Surrogate-model predictions for real and hypothetical materials (not calculations):

Calculations on InN₁₉Sn₇Ti₁₁V₂₈ in P6̄m2 with ML-DFT (r2SCAN) yield a plasma frequency of 2.0 eV.
With ML-DFT (r2SCAN), we obtain for FePoTi in Pnma a plasma frequency of 1.5 eV.
With ML-r2SCAN+rVV10, we obtain for Na₃NpPb₂Se₆ in C2/m a plasma frequency of 1.2 eV.
With ML-DFT (r2SCAN), we obtain for As₈FePtRh₂ in P2/m a plasma frequency of 2.3 eV.
Calculations on Ag₂Au₂OsRuSc₄ in I4/mmm with ML-DFT (r2SCAN) yield a plasma frequency of 3.8 eV.
With ML-r2SCAN+rVV10, from the Fermi surface, we obtain for Nb₅P₄Ru₄ in I4/m an average unscreened plasma frequency of 2.6 eV.
Calculations on AuMg₃Pd₁₂ in P4/mmm with ML-r2SCAN, from the Fermi surface yield an average unscreened plasma frequency of 4.8 eV.
Calculations on InMg₂Sr₆ in Fmmm with ML-DFT (r2SCAN) yield a plasma frequency of 3.0 eV.
With ML-DFT (r2SCAN), we obtain for Ge₅Sc in F4̄3m a plasma frequency of 3.7 eV.
With ML-r2SCAN+rVV10, we obtain for PSn₂Te in R3̄m a plasma frequency of 6.1 eV.
With ML-DFT (r2SCAN), we obtain for Ba₂MgSn₃Zn₄ in P4̄m2 a plasma frequency of 3.3 eV.
Calculations on AuGd₃Rh in R3̄m with ML-DFT (r2SCAN) yield a plasma frequency of 2.9 eV.
Calculations on MnNi in P1 with ML-DFT (r2SCAN) yield a plasma frequency of 2.4 eV.
With ML-r2SCAN+rVV10, we obtain for In3GaBi in P21/m a plasma frequency of 5.7 eV.
Calculations on InY₅ in Cm with ML-DFT (r2SCAN) yield a plasma frequency of 1.7 eV.
With ML-DFT (r2SCAN), we obtain for Al₂B₄Ca₂Ni₃ in Fmmm a plasma frequency of 3.1 eV.
With ML-DFT (r2SCAN), we obtain for Hf₂Pd₁₃Sn₂Zn₃Zr₃₆ in I4₁md a plasma frequency of 2.1 eV.
With ML-DFT (r2SCAN), we obtain for Cu₄NiPt in F4̄3m a plasma frequency of 5.0 eV.
With ML-DFT (r2SCAN), we obtain for Ge₄Rh₃Zr₂ in Cmce a plasma frequency of 2.8 eV.
With ML-DFT (r2SCAN), we obtain for HfPt5Si in P4/mmm a plasma frequency of 2.9 eV.
Calculations on Ba₂Ge₄PdZn₃ in P4̄m2 with ML-DFT (r2SCAN) yield a plasma frequency of 4.4 eV.
Calculations on Hf₂Sn₃Y₃ in Cmcm with ML-DFT (r2SCAN) yield a plasma frequency of 1.9 eV.
With ML-DFT (r2SCAN), we obtain for C₃Nb₄Sn₃Ti₂ in C2/c a plasma frequency of 4.2 eV.
Calculations on CrRh₂Se₆ in C2/m with ML-r2SCAN+rVV10 yield a plasma frequency of 2.1 eV.
With ML-DFT (r2SCAN), we obtain for CaNiZn in C2/m a plasma frequency of 4.3 eV.
With ML-DFT (r2SCAN), we obtain for Ag₄AsCa₂Sb₃ in Pm a plasma frequency of 3.3 eV.
Calculations on As₈Hf₆NiPd₇ in R3m with ML-DFT (r2SCAN) yield a plasma frequency of 1.5 eV.
Calculations on LaMg₄Ni₂₁Pt₁₅Sr₃ in P1̄ with ML-DFT (r2SCAN) yield a plasma frequency of 2.7 eV.
With ML-r2SCAN, from the Fermi surface, we obtain for ScTi2Ga4 in I4/mmm an average unscreened plasma frequency of 3.2 eV.
With ML-DFT (r2SCAN), we obtain for PtInGe in C2/m a plasma frequency of 5.6 eV.
Calculations on Au₄CuGe in C2/m with ML-DFT (r2SCAN) yield a plasma frequency of 6.3 eV.
With ML-DFT (r2SCAN), we obtain for Pd₄Sn₆Zr in I4̄2m a plasma frequency of 3.5 eV.